Output of a DFT surrogate for materials that may not exist.

1. hexagonal Pd2Si (10-10) on a tetragonal SrGa4 (112) substrate, fit 2: ML-r2SCAN+rVV10 contact potential 0.9 eV
2. Sr3PN (Pnma): ML-DFT (r2SCAN) Debye temperature 317 K
3. Cs2Sc2HfTe6 (C2/m): ML-r2SCAN shifted to the HSE06 gap with spin–orbit coupling estimated onset above band gap 0.64 eV
4. cubic CsPbCl3 (100) on a cubic CuCl (110) substrate: ML-r2SCAN+rVV10 shortest distance across 2.3 Å
5. YCuMgO3 (P2_1/c): ML-DFT (r2SCAN) hole density of states mass 10 m_e
6. YInAl5 (P4/mmm): ML-DFT (r2SCAN) permittivity at 633 nm (ε1) -12
7. NdGd3Ge4O14 (R-3m): ML-DFT (r2SCAN) density 7.5 g/cm³
8. ZrRhPtMg (F-43m): ML-DFT (r2SCAN) permittivity at 633 nm (ε2) 9
9. Ba8AsPSe2S2Br2 (P-1): ML-r2SCAN+rVV10 shifted to the HSE06 gap onset of direct absorption at 1 per μm 1.8 eV
10. TiNi6Sn (P1): ML-DFT (r2SCAN) elastic constant (C66) 97 GPa
11. YAgAsF (P4/nmm): ML-r2SCAN shifted to the HSE06 gap refractive index at 589 nm (along c) 3.8
12. PdSb2O6 (P-31m), neutral O-site vacancy: ML-DFT (r2SCAN) change of the net moment by a vacancy 0.00 μB
13. Ba2K2O3 (C2/m): ML-DFT (r2SCAN) ionic permittivity 11
14. cubic ZnGa2O4 (110) on a rhombohedral Ga7Te10 (01-12) substrate: ML-r2SCAN+rVV10 interface dipole -0.1 eV
15. Sr2Ca2AgTe2Au (Cm): ML-DFT (r2SCAN) width of hyperbolic range 0.02 eV
16. MoRu3Si2 (P4/mmm): ML-DFT (r2SCAN) Debye temperature 541 K
17. Ba2AgGa5 (Cmcm): ML-DFT (r2SCAN) reflectance (550 nm) 54 %
18. CsRbSiS3 (C2/m): ML-r2SCAN+rVV10 Debye temperature of the mean phonon frequency 378 K
19. CuC2NH2Br (P-1): ML-r2SCANh volume 14 Å³ per atom
20. In0.5625Al0.4375As0.875Sb0.125–InAs heterointerface, pseudomorphic on GaSb(001): ML-HSE06 with spin–orbit coupling estimated second layer's gap 0.26 eV
21. Ca2ScPd3Sn4 (P-4m2): ML-DFT (r2SCAN) interband ε2 (3 eV) 9
22. InPd4Cu5 (P-1): ML-DFT (r2SCAN) density 10 g/cm³
23. Hf6Mg6O (R-3m): ML-DFT (r2SCAN) permittivity at 633 nm (ε2) 23
24. Na2NiZnSb2 (F-43m): ML-DFT (r2SCAN) Young's modulus 57 GPa
25. SrCeAgS3 (Pnma), absolute temperature 300 K: ML-DFT (r2SCAN) four phonon percent of heat carrying phonons scattering 10
26. K4BeO3 (P-1): ML-DFT (r2SCAN) estimated least direct gap 2.6 eV
27. Ni4Ir5Zn (P4/mmm): ML-DFT (r2SCAN) rms Fermi velocity 3.8 ×10⁵ m/s
28. calcium trisulfide (Pm-3m): ML-DFT (r2SCAN) Debye temperature 371 K
29. NaSc3S4 (Pm-3m): ML-DFT (r2SCAN) plasmonic quality −ε1/ε2 at 633 nm 0.5
30. CsAg3O2(20-1) surface (C2/m): ML-r2SCAN+rVV10 tensile surface stress averaged over directions 0.3 N/m
31. Ba6NP3 (P2_1/m): ML-r2SCAN+rVV10 elastic constant (C66) 14 GPa
32. PdTi2Sc8 (C2/m): ML-DFT (r2SCAN) daylight through a 10 nm film 28 %